Machine-learning estimates, not calculations

## MoSi2(101) covered by K(110)
estimated r2SCAN+rVV10 results
remark: this method has passed no lab check, and failed one on pairs that react
reversible work per unit area to separate the interface into two free surfaces: 1.19 J/m^2

## I4/mcm CuAl2(110) on P63/mmc Ho(10-11)
estimated r2SCAN+rVV10 results
work per unit area to separate the interface into two free surfaces: 2.84 J/m^2